Estimated by a model fitted to DFT

Q: What does surrogate r2SCAN+rVV10 give for Mo(110) on NiSi2(111) (fluorite structure) (remark: this method has passed no lab check, and failed one on pairs that react)?
A: The separation work is 3.9 J/m^2.

Task: estimate the surrogate r2SCAN+rVV10 result for rutile RuO2(110) on top of cubic MgRh2O4(100) (remark: this method failed a lab check: work of separation).
Answer: ideal work of separation (W_sep) 3.2 J/m^2

Q: What does surrogate r2SCAN+rVV10 give for hexagonal TiB2(10-12) on top of cubic CdS(100) (remark: this method failed a lab check: work of separation)?
A: The ideal work of separation (W_sep) is 2.3 J/m^2.

Q: What does surrogate r2SCAN+rVV10 give for tetragonal Nb4N5(001) on top of bcc V(100)?
A: The ideal work of separation (W_sep) is 3.8 J/m^2.

Q: What does surrogate r2SCAN+rVV10 give for tetragonal Y2BiO2(001) on top of η′-Cu6Sn5(001)?
A: The ideal work of separation (W_sep) is 2.2 J/m^2.

Q: What does surrogate r2SCAN+rVV10 give for TiSi2(010) (Fddd) on top of α-Al(100)?
A: The ideal work of separation (W_sep) is 2.4 J/m^2.

Q: What does surrogate r2SCAN+rVV10 give for α-Al(110) on top of orthorhombic KCuO2(110) (remark: this method failed a lab check: work of separation)?
A: The ideal work of separation (W_sep) is 1.1 J/m^2.

Task: estimate the surrogate r2SCAN+rVV10 result for tetragonal WB(001) on top of cubic Rb2Se(111) (remark: this method failed a lab check: work of separation).
Answer: ideal work of separation (W_sep) 0.5 J/m^2

Task: estimate the surrogate r2SCAN+rVV10 result for a Zn(0001) coating on TiB(101) (remark: this method has passed no lab check, and failed one on pairs that react).
Answer: separation work 2.4 J/m^2

Task: estimate the surrogate r2SCAN+rVV10 result for trigonal TiSe2(0001) on top of rhombohedral SnSb2Te4(0001) (remark: this method failed a lab check: work of separation).
Answer: ideal work of separation (W_sep) 0.3 J/m^2

Q: What does surrogate r2SCAN+rVV10 give for R-3m KPrO2(10-14) on Pmc21 ScAlN2(010) [wurtzite (10-10)]?
A: The ideal work of separation (W_sep) is 1 J/m^2.

Q: What does surrogate r2SCAN+rVV10 give for bcc Li(100) on top of cubic LuPd(110)?
A: The ideal work of separation (W_sep) is 1.4 J/m^2.

Q: What does surrogate r2SCAN+rVV10 give for cubic PtAl(110) on top of fcc Rh(110)?
A: The ideal work of separation (W_sep) is 4.7 J/m^2.

Q: What does surrogate r2SCAN+rVV10 give for tetragonal Hf2Ge(112) on top of α-Pt2Si(101)?
A: The ideal work of separation (W_sep) is 3.8 J/m^2.

Task: estimate the surrogate r2SCAN+rVV10 result for monoclinic HfTe3(001) on top of rhombohedral Sb(0001).
Answer: ideal work of separation (W_sep) 0.4 J/m^2

Task: estimate the surrogate r2SCAN+rVV10 result for orthorhombic TcP3(100) on top of rhombohedral Ga2O3(10-11).
Answer: ideal work of separation (W_sep) 1.6 J/m^2